Predictions of a model fitted to DFT for known or invented materials (not first-principles results).

ML-r2SCANh run on monoclinic KAgZrSeS2 (space group P21/m) (remark: without LO-TO splitting) finished: highest-frequency Γ mode without LO–TO splitting = 314 1/cm
ML-r2SCAN+rVV10 run on monoclinic Y2GeTe4 (space group C2/m) (remark: without LO-TO splitting) finished: highest-frequency Γ mode without LO–TO splitting = 187 1/cm
ML-r2SCAN+rVV10 run on Sr3SiO (space group Pnma) (remark: without LO-TO splitting) finished: highest-frequency Γ mode without LO–TO splitting = 373 1/cm
ML-r2SCANh run on Cs3Sr6Al3Si6As20 (space group I-4) (remark: without LO-TO splitting) finished: highest-frequency Γ mode without LO–TO splitting = 443 1/cm
ML-DFT-r2SCAN run on orthorhombic ScAuGe (space group Pnma) (remark: without LO-TO splitting) finished: highest-frequency Γ mode without LO–TO splitting = 250 1/cm
ML-DFT-r2SCAN run on orthorhombic Ca2NCl (space group Pnma) (remark: without LO-TO splitting) finished: highest-frequency Γ mode without LO–TO splitting = 530 1/cm
ML-r2SCAN+rVV10 run on monoclinic Ba3Al2Bi4 (space group C2/m) (remark: without LO-TO splitting) finished: highest-frequency Γ mode without LO–TO splitting = 288 1/cm
ML-r2SCAN+U+rVV10 run on Mn3Al6I16Cl8 (space group C2/m) (remark: without LO-TO splitting) finished: highest-frequency Γ mode without LO–TO splitting = 507 1/cm
ML-r2SCAN+U run on tetragonal Tl2Mo2O7 (space group I41/a) (remark: without LO-TO splitting) finished: highest-frequency Γ mode without LO–TO splitting = 928 1/cm
ML-DFT-r2SCAN run on tetragonal BeCO3 (space group P4122) (remark: without LO-TO splitting) finished: highest-frequency Γ mode without LO–TO splitting = 1655 1/cm
ML-r2SCAN+U run on monoclinic InY7O12 (space group Cm) (remark: without LO-TO splitting) finished: highest-frequency Γ mode without LO–TO splitting = 594 1/cm
ML-DFT-r2SCAN run on tetragonal Nd2GaO3N (space group I4/mmm) (remark: without LO-TO splitting) finished: highest-frequency Γ mode without LO–TO splitting = 712 1/cm
ML-DFT-r2SCAN run on La4SnPS2 (space group P2/m) (remark: without LO-TO splitting) finished: highest-frequency Γ mode without LO–TO splitting = 246 1/cm
ML-DFT-r2SCAN run on monoclinic LuScN2 (space group P21/c) (remark: without LO-TO splitting) finished: highest-frequency Γ mode without LO–TO splitting = 612 1/cm
ML-DFT-r2SCAN run on tetragonal Sr3Y6MgPtSO18 (space group P42nm) (remark: without LO-TO splitting) finished: highest-frequency Γ mode without LO–TO splitting = 857 1/cm
ML-DFT-r2SCAN run on hexagonal Ba3MgTiMoO9 (space group P63mc) (remark: without LO-TO splitting) finished: highest-frequency Γ mode without LO–TO splitting = 829 1/cm
ML-r2SCAN+rVV10 run on trigonal RbCaAcCl6 (space group P-31c) (remark: without LO-TO splitting) finished: highest-frequency Γ mode without LO–TO splitting = 274 1/cm
ML-r2SCAN+rVV10 run on orthorhombic WO2Cl2 (space group Pmc21) (remark: without LO-TO splitting) finished: highest-frequency Γ mode without LO–TO splitting = 965 1/cm
ML-PBE0 run on Zr4Se5O9 (space group P21) (remark: without LO-TO splitting) finished: highest-frequency Γ mode without LO–TO splitting = 804 1/cm
ML-r2SCAN+U run on BaSr3Mn4O12 (space group P-3m1) (remark: without LO-TO splitting) finished: highest-frequency Γ mode without LO–TO splitting = 772 1/cm
ML-DFT-r2SCAN run on trigonal CoRe2O8 (space group P-3m1) (remark: without LO-TO splitting) finished: highest-frequency Γ mode without LO–TO splitting = 1041 1/cm
ML-DFT-r2SCAN run on orthorhombic MoFeN (space group Pnma) (remark: without LO-TO splitting) finished: highest-frequency Γ mode without LO–TO splitting = 640 1/cm
ML-DFT-r2SCAN run on tetragonal FeCuAgGeS4 (space group I-42m) (remark: without LO-TO splitting) finished: highest-frequency Γ mode without LO–TO splitting = 363 1/cm
ML-r2SCAN+rVV10 run on tetragonal La6BiTe3As2 (space group I41/amd) (remark: without LO-TO splitting) finished: highest-frequency Γ mode without LO–TO splitting = 172 1/cm